CaLu6Ti7O24 in P21/m was studied in ML-DFT-r2SCAN, where its polaronic electron mass equals 5 mₑ.
Cs₂CaH₄ in I4/mmm was studied in ML-DFT-r2SCAN, where its polaronic electron mass equals 1.1 mₑ.
ordered Na₀.₅Li₀.₅MgGaSe₃ in I4mm was studied in ML-DFT-r2SCAN, where its polaronic electron mass equals 0.35 mₑ.
SmBi₂O₄Br in P4/mmm was studied in ML-DFT-r2SCAN, where its polaronic electron mass equals 0.34 mₑ.
Within ML-r2SCAN+rVV10 and r2SCAN, HfNbS6 in Pm is found to have a polaronic electron mass of 0.9 mₑ.
Within ML-DFT-r2SCAN, α-GdB₃O₆ is found to have a polaronic electron mass of 14 mₑ.
Within ML-DFT-r2SCAN, Rb6Li5TeH21N10 in C2/c is found to have a polaronic electron mass of 0.8 mₑ.
Within ML-r2SCAN+rVV10 and r2SCAN, SeCrS₆ in Pm is found to have a polaronic electron mass of 1.6 mₑ.
InPSe3S in P1 was studied in ML-r2SCAN+rVV10 and r2SCAN, where its polaronic electron mass equals 1.0 mₑ.
Rb₂Al₂Si₃O₁₀ in Fdd2 was studied in ML-DFT-r2SCAN, where its polaronic electron mass equals 1.2 mₑ.
Within ML-DFT-r2SCAN, ordered Sr₄Zr₁.₅Ti₁.₅O₁₀ in P2₁/c is found to have a polaronic electron mass of 2.0 mₑ.
Within ML-DFT-r2SCAN, ScInO₃ in R-3 is found to have a polaronic electron mass of 0.5 mₑ.
BaAg₂SnTe₄ in I222 was studied in ML-DFT-r2SCAN, where its polaronic electron mass equals 0.38 mₑ.
Within ML-r2SCAN+rVV10 and r2SCAN, Ra2BiInSe5 in Cmc21 is found to have a polaronic electron mass of 0.30 mₑ.
Within ML-r2SCAN+rVV10 and r2SCAN, Pb8Se7O in P-1 is found to have a polaronic electron mass of 0.31 mₑ.
RbCa₁₂Si₄O₁₈(SO₄)₂F in R-3m was studied in ML-DFT-r2SCAN, where its polaronic electron mass equals 1.1 mₑ.
Within ML-r2SCAN+rVV10 and r2SCAN, ordered Al₀.₅Ga₀.₅PS₄ in P222 is found to have a polaronic electron mass of 5 mₑ.
Within ML-r2SCAN+rVV10 and r2SCAN, SrMg₂BiAs in P3m1 is found to have a polaronic electron mass of 0.31 mₑ.
Sc₂GeO₅ in C2/c was studied in ML-DFT-r2SCAN, where its polaronic electron mass equals 1.7 mₑ.
Within ML-DFT-r2SCAN, SrInH₅ in Pnma is found to have a polaronic electron mass of 1.2 mₑ.
TlDyTe₂ in R-3m was studied in ML-r2SCAN+rVV10 and r2SCAN, where its polaronic electron mass equals 0.9 mₑ.
RbNdP₄O₁₂ in C2/c was studied in ML-DFT-r2SCAN, where its polaronic electron mass equals 1.0 mₑ.
Within ML-DFT-r2SCAN, Sr₂TiSnO₆ in C2/m is found to have a polaronic electron mass of 1.8 mₑ.
Within ML-DFT-r2SCAN, Zn(CsSO₄)₂ in P2₁/c is found to have a polaronic electron mass of 1.4 mₑ.
Ba₂ScYO₅ in Imma was studied in ML-DFT-r2SCAN, where its polaronic electron mass equals 1.2 mₑ.
BaCa₂Zr₂H₁₄ in I4/mmm was studied in ML-DFT-r2SCAN, where its polaronic electron mass equals 1.2 mₑ.
Within ML-DFT-r2SCAN, CoMnSnF₆ in P312 is found to have a polaronic electron mass of 7 mₑ.
Sr₃Ga₃SbSi₂O₁₄ in P321 was studied in ML-DFT-r2SCAN, where its polaronic electron mass equals 0.8 mₑ.
Within ML-DFT-r2SCAN, PtSi₇ in P-43m is found to have a polaronic electron mass of 0.28 mₑ.
Within ML-r2SCAN+rVV10 and r2SCAN, CsYS₂ in R-3m is found to have a polaronic electron mass of 0.7 mₑ.
Within ML-DFT-r2SCAN, CdIr₂HfO₆ in R3 is found to have a polaronic electron mass of 1.2 mₑ.
ullmannite-type IrBiTe was studied in ML-DFT-r2SCAN, where its polaronic electron mass equals 0.5 mₑ.